Neural-network predictions (not simulated directly):

With ML-r2SCAN+rVV10, we obtain for Bi1 Sb4 Y5 in R-3m a Drude plasma frequency of 2.15 eV.
With ML-DFT (r2SCAN), we obtain for Tc-doped W at 600 K a ΔG_seg at grain boundaries of -0.63 eV.